Machine-learning estimates, not calculations

crystal & functional & remark & ideal work of separation (W_sep) [J m⁻²] \\
\hline
C2/c Cu6Sn5(001) on P-3m1 Ta2C(01-11) & ML-predicted r²SCAN+rVV10 & - & 2.66 \\
Im-3m Mo(110) on I4/mcm CuAl2(211) & ML-predicted r²SCAN+rVV10 & - & 3.92 \\
I4/mmm ZrH2(101) on P63/mmc Ti(0001) & ML-predicted r²SCAN+rVV10 & - & 3.26 \\
Sb₂Te₃(0001) [R3̄m]/RuP₂(001) [Pnnm] & ML-predicted r²SCAN+rVV10 & - & 1.02 \\
Hf₂S(101̄0) [P6₃/mmc]/MgO(100) [Fm3̄m] & ML-predicted r²SCAN+rVV10 & this method failed a lab check: work of separation & 0.38 \\
Mg₂Ge(111) [Fm3̄m]/La₃TaO₇(110) [Cmcm] & ML-predicted r²SCAN+rVV10 & - & 1.21 \\
Pnma HfSi(110) on I41md TaAs(103) & ML-predicted r²SCAN+rVV10 & - & 2.35 \\
Fd-3m HfW2(100) on Pmc21 InGaN2(010) [wurtzite (10-10)] & ML-predicted r²SCAN+rVV10 & this method failed a lab check: work of separation & 3.95 \\
NdSe(100) [Fm3̄m]/Cu₂O(111) [Pn3̄m] & ML-predicted r²SCAN+rVV10 & this method failed a lab check: work of separation & 1.99 \\
C(100) [Fd3̄m]/Ba₂OTe(001) [P4/nmm] & ML-predicted r²SCAN+rVV10 & - & 0.57 \\
Ni₃C(011̄2) [R3̄c]/Bi₄Te₃(101̄4) [R3̄m] & ML-predicted r²SCAN+rVV10 & this method failed a lab check: work of separation & 2.55 \\
TaSe₃(101̄) [P2₁/m]/V₃Sn(111) [Pm3̄n] & ML-predicted r²SCAN+rVV10 & - & 2.29 \\
Fd-3m Si(111) on R-3 ZnTiO3(0001) & ML-predicted r²SCAN+rVV10 & - & 1.42 \\
V₂GaC(0001) [P6₃/mmc]/CaPtF₆(011̄2) [R3̄] & ML-predicted r²SCAN+rVV10 & this method failed a lab check: work of separation & 4.75 \\
V₂AlC(101̄0) [P6₃/mmc]/ZrGe(010) [Pnma] & ML-predicted r²SCAN+rVV10 & - & 2.26 \\
P6/mmm NbAu2(11-20) on P-6m2 TaN(10-11) & ML-predicted r²SCAN+rVV10 & - & 4.31 \\